Values estimated by a neural network for possibly hypothetical materials (not first-principles results)

Calculations on BiYTeO6 (space group P312) with ML-DFT (r2SCAN) yield an isochoric specific heat capacity (298 K) of 0.335 J g⁻¹ K⁻¹.